Estimates for ideal, clean interfaces

TiGa3(112) [I4/mmm] on PdCoO2(01-15) [R-3m] was studied in ML-predicted r2SCAN+rVV10, where its work of separation equals 3.09 J/m². Within ML-predicted r2SCAN+rVV10, Ti5Te4(110) [I4/m] on CrO2(100) [P4_2/mnm] is found to have a work of separation of 1.78 J/m². Pm-3n V3Sb(110) on Fd-3m Y2Ti2O7(110) was studied in ML-predicted r2SCAN+rVV10 (remark: this method failed a lab check: work of separation), where its work of separation equals 2.25 J/m². Within ML-predicted r2SCAN+rVV10, P63/mmc Ti2GaN(0001) on Pm-3n Nb3Sn(110) is found to have a work of separation of 4.1 J/m². Within ML-predicted r2SCAN+rVV10, P212121 BaSiO3(001) on P63mc CuI(10-10) is found to have a work of separation of 0.24 J/m². Within ML-predicted r2SCAN+rVV10, Cu2ZnGeTe4(001) [I-4] on Si(100) [Fd-3m] is found to have a work of separation of 1.47 J/m². Fm-3m Ca(100) on P63/mmc Lu(10-10) was studied in ML-predicted r2SCAN+rVV10, where its work of separation equals 1.47 J/m². Within ML-predicted r2SCAN+rVV10, CoGa(110) [Pm-3m] on Cr2AlC(0001) [P6_3/mmc] is found to have a work of separation of 4.61 J/m².